Estimates for ideal, clean interfaces

yttrium hexaboride (111) (Pm$\bar{3}$m) deposited on Co$_2$MnSn (100) (Fm$\bar{3}$m) | ML-estimated r2SCAN+rVV10 | interface separation energy: 3.32 J/m2
potassium chloride (100) (Fm$\bar{3}$m) deposited on strontium hydride bromide (001) (P4/nmm) | ML-estimated r2SCAN+rVV10 | interface separation energy: 0.3 J/m2
film of nickel (111) on sodium fluoride (001) (rock salt type) | ML-estimated r2SCAN+rVV10 (remark: this method failed a lab check: a work of adhesion's change between two substrates) | work of interfacial separation per unit area: 0.42 J/m2
LiPb (01$\bar{1}$2) (R$\bar{3}$m) deposited on manganese sulfide (100) (Fm$\bar{3}$m) | ML-estimated r2SCAN+rVV10 (remark: this method failed a lab check: work of separation) | interface separation energy: 0.77 J/m2
pentamolybdenum trisilicide (101) (I4/mcm) deposited on LiPb (01$\bar{1}$2) (R$\bar{3}$m) | ML-estimated r2SCAN+rVV10 | interface separation energy: 1.86 J/m2
VRh$_3$ (100) (Pm$\bar{3}$m) deposited on copper (111) (Fm$\bar{3}$m) | ML-estimated r2SCAN+rVV10 | interface separation energy: 4.06 J/m2
P63/mmc Be(0001) on Fm-3m Pt(111) | ML-estimated r2SCAN+rVV10 | interface separation energy: 5.04 J/m2
thorium (110) (Fm$\bar{3}$m) deposited on scandium dodecaboride (100) (Fm$\bar{3}$m) | ML-estimated r2SCAN+rVV10 | interface separation energy: 3.7 J/m2